{"compound": "fcc Au (100)/cubic CoAl (110) interface", "method": "ML-r2SCAN+rVV10", "remark": "this method failed a lab check", "W_sep [J m-2]": 3.18}
{"compound": "R-3 NiTiO3(0001) on R3m MoS2(0001)", "method": "ML-r2SCAN+rVV10", "remark": "this method failed a lab check", "W_sep [J m-2]": 0.56}
{"compound": "hexagonal AlB2 (10-12)/tetragonal CaO2 (001) interface", "method": "ML-r2SCAN+rVV10", "remark": "this method failed a lab check", "W_sep [J m-2]": 6.45}
{"compound": "rhombohedral KTbS2 (0001)/rhombohedral Sr2NI (10-14) interface", "method": "ML-r2SCAN+rVV10", "remark": "this method failed a lab check", "W_sep [J m-2]": 0.30}